At the ML-r2SCAN meta-GGA level, ErNb3Co5B5 [P-6m2] shows a G of 145 GPa.